According to ML-r2SCAN, Gd₂SiSe₅ (space group C2/c, no. 15) (absolute temperature 300 K) has a percentage contribution of tunneling to thermal conductivity of 21.
At the ML-r2SCAN level, Cu₃Ge₂Si₃P₆ (space group I-43m, no. 217) (absolute temperature 300 K) shows a percentage contribution of tunneling to thermal conductivity of 25.
At the ML-r2SCAN level, Ba₃Ra₃In₄Br₄O₁₀ (space group P1, no. 1) (absolute temperature 300 K) shows a percentage contribution of tunneling to thermal conductivity of 31.
According to ML-r2SCAN+rVV10, BaTe₃W₂S₃ (space group P-1, no. 2) (absolute temperature 300 K) has a percentage contribution of tunneling to thermal conductivity of 8.
According to ML-r2SCAN, CaMgAs₄O₁₂ (space group C2/c, no. 15) (absolute temperature 300 K) has a percentage contribution of tunneling to thermal conductivity of 21.
According to ML-r2SCAN, MgAg₂B₂C₂O₉ (space group P-1, no. 2) (absolute temperature 300 K) has a percentage contribution of tunneling to thermal conductivity of 21.
According to ML-r2SCAN, the rubidium calcium uranium oxide Rb₂Ca₂UO₆ (space group C2/m, no. 12) (absolute temperature 300 K) has a percentage contribution of tunneling to thermal conductivity of 6.
At the ML-r2SCAN level, Mg₂Ge₂AsP₃ (space group C2, no. 5) (absolute temperature 300 K) shows a percentage contribution of tunneling to thermal conductivity of 1.